Machine-learning estimates, not calculations

θ-Al2O3 [C2/m], S on O's site next to W on Al's site by estimated HSE (remark: shallow levels aren't counted) -> (1-/2-) CTL above the VBM 6.33 eV
4H-silicon carbide, Ta substituting for C adjacent to Ag substituting for C by ML-HSE -> association energy (neutral defects, positive if bound) 2.74 eV
monoclinic hafnium oxide, Nb substituting for Hf adjacent to Be substituting for Hf by ML-predicted HSE -> association energy ((Be_Hf-Nb_Hf)^{1-} from Be_Hf^{2-} + Nb_Hf^{1+}, positive if bound) 0.78 eV
h-BN [P63/mmc], Al on B's site next to O on N's site by surrogate HSE -> association energy (EF at the CBM, positive if bound) 3.16 eV
tetragonal strontium titanate [I4/mcm, no. 140], Zr interstitial migration, +2 charge state by surrogate r²SCAN -> migration barrier 1.96 eV
monoclinic ZrO2 [P21/c], Si on O's site next to Ta on Zr's site by ML-predicted HSE -> association energy ((Si_O-Ta_Zr)^{1+} from Si_O^{0} + Ta_Zr^{1+}, positive if bound) 0.58 eV
bixbyite indium oxide [Ia-3, no. 206], interstitial O adjacent to Ca substituting for In by ML-estimated HSE (remark: shallow levels aren't counted) -> (2+/1+) CTL above the VBM 0.18 eV
diamond-cubic silicon [Fd-3m, no. 227], Br interstitial migration, +3 charge state by ML-estimated r²SCAN -> migration barrier 2.01 eV